These calculated values have been blurred a little, so none is exact.

When boron sitting on aluminum or gallium sites where the AlN layer meets the underlying GaN(0001) (2.85×10¹⁴ per cm²) is treated with approximate r²SCAN, the segregation energy E_seg from the GaN interior is 0.00 eV.
Approximate HSE06 predicts the pair binding energy (positive if bound) for N_O^{0} + N_O^{0} → (N_O–N_O)^{0} for the nitrogen-nitrogen pair (NO–NO) in rhombohedral lanthanum aluminum oxide to be about 1.01 eV.
We consider bismuth selenide monolayer in contact with tin(101), for which the approximate r2SCAN+rVV10 unrelaxed separation energy per unit area is about 0.22 J/m2.
In the case of Bi incorporated on Ge or Si sites at the boundary between the Si0.75Ge0.25 layer and the underlying Si(001) (1.69×10¹⁴ per cm²) (remark: the alloy is an ordered stand-in), the segregation energy E_seg from the Si0.75Ge0.25 interior from approximate r²SCAN is about 0.02 eV.
The value we adopt for the approximate r²SCAN 3D migration barrier of Si migration by the vacancy mechanism in C (Fd-3m, diamond-cubic, on C's site, paired with a vacancy of C, charge -2) is about 7.7 eV.
Our approximate r2SCAN (VASP, unrelaxed, k points: 2, spin: False) estimate of the bulk-to-site segregation energy for B_Si at the a-Co0.50Si0.50/Si contact (sample 4, plane 1, site 3, neighbours: 3 Co, 2 Si) is about -0.31 eV.
The approximate r²SCAN functional places the migration barrier along [0 0 1] for As_i migration in β-trisilicon tetranitride (q=+1) at 0.14 eV.
In the approximate r²SCAN description of Al_Ge or Al_Si at the Ge/Si0.25Ge0.75(001) heterointerface (0.79×10¹⁴ per cm²) (remark: the alloy is an ordered stand-in), the segregation energy E_seg from the Si0.25Ge0.75 interior is -0.13 eV.
The approximate HSE06 value of the segregation energy E_seg from the In0.5Ga0.5P interior for carbon sitting on arsenic or phosphorus sites where the In0.5Ga0.5P layer meets the underlying GaAs(001) (1.56×10¹⁴ per cm²) is about -0.3 eV.
Approximate r²SCAN predicts the migration barrier along [0 0 1] for W_i migration in zircon-type hafnium orthosilicate (q=+2, unpaired electrons: 2) to be about 1.10 eV.
For a system consisting of C_i migration in α-quartz germanium oxide (q=0), the approximate HSE06 migration barrier along [0 0 1] is about 3.1 eV.
The predicted unrelaxed interfacial separation energy per unit area for crystalline Ta3Al on amorphous Al2O3 with 4.5 O/nm² between them (remark: a learned potential made the glass), using approximate r²SCAN, is 2.45 J/m2.
For reference, the approximate r2SCAN with HSE06 band edges barrier height Φ_Bn for the YNi5/gallium nitride (0001) interface (remark: this method failed its lab check) is about 1.62 eV.
For vacancy-assisted diffusion of substitutional nitrogen on oxygen sites in polar orthorhombic hafnium dioxide (q=-1) (remark: The program warned of excitonic_instability at the lowest form or on the highest hop, so an electronic state may not be the lowest; At the highest saddle the closed shell isn't the lowest electronic state; If the spin changes on the way, to 2 unpaired electrons, the barrier in HSE06 could be as low as 3.03 eV), the approximate r²SCAN upper bound to the energy barrier for migration in three dimensions is 3.44 eV.
Q: What is the approximate HSE06 pair binding energy (positive if bound) for neutral pair from neutral constituents for the nitrogen-vacancy pair (NO–VZn) in zincite (zinc(II) oxide) (remark: N_O–v_Zn can rearrange into a lower defect)? A: about 1.98 eV.
